Surrogate-model predictions for known or invented materials (not calculations).

Sc$_{4}$Ti$_{3}$SnO$_{14}$ in No. 166 | ML-HSE06 | estimated band gap: 4.2 eV
BaZrN$_{2}$ in No. 14 | ML-HSE06 | estimated band gap: 2.6 eV
BiNbO$_{4}$ in No. 14 | ML-HSE06 | estimated band gap: 3.7 eV
ScTl3Te3 in Cc | ML-HSE06 | estimated band gap: 1.4 eV
Na$_{16}$InBi$_{7}$Cl$_{40}$ in No. 8 | ML-HSEsol | estimated band gap: 4.4 eV
LiPr$_{2}$NbO$_{6}$ in No. 14 | ML-DD-r²SCANH with spin-orbit coupling (remark: 4f levels left out) | estimated band gap: 6.0 eV
Cs4La3YS8 in R-3m | ML-DD-RSH-CAM with spin-orbit coupling | estimated band gap: 4.0 eV
SrCdSiTe$_{4}$ in No. 23 | ML-HSE06 | estimated band gap: 1.3 eV
GaCu$_{4}$S$_{8}$ in No. 216 | ML-HSE06 | estimated band gap: 0.0 eV
Zr$_{4}$Ti$_{4}$SnPbO$_{2}$ in No. 156 | ML-HSE06 | estimated band gap: 0.0 eV
Na$_{4}$Sr$_{8}$Al$_{8}$P$_{6}$SO$_{36}$ in No. 8 | ML-HSE06 | estimated band gap: 4.9 eV
ordered Cs$_{0.375}$Rb$_{0.5}$K$_{0.125}$Cl in No. 166 | ML-HSE06 | estimated band gap: 6.3 eV